cubic C(111) on rhombohedral CaCN2(01-12), fit 2
functional: ML-r2SCAN+rVV10
interfacial dipole: 2.28 eV